# Properties predicted by machine learning for possibly hypothetical materials (not simulated directly)

formula & space group & method & Debye temperature of the mean phonon frequency [K] \\
\hline
Ni₂Mn₂Ta₂O₉ & P3̄c1 & ML-r2SCAN+U & 663 \\
BaCr₂RuO₆ & Cmcm & ML-r2SCAN+U & 707 \\
Pb₂CdO₂Cl₂ & C2/m & ML-r2SCAN+rVV10 & 356 \\
BeBi2O4 & I41/amd & ML-DFT-r2SCAN & 664 \\
Cu₃ScO₆ & Cmmm & ML-DFT-r2SCAN & 714 \\
Nb7Co6 & R-3m & ML-DFT-r2SCAN & 345 \\
CaCdFe₃RhO₈ & P1̄ & ML-r2SCAN+U & 648 \\
YSc₅ & P6/mmm & ML-DFT-r2SCAN & 293 \\